ML-r2SCAN+rVV10 predicts that KCu2Cl4 (Fddd) has an imaginary part of the interband dielectric function at 0.75 eV of 0.9.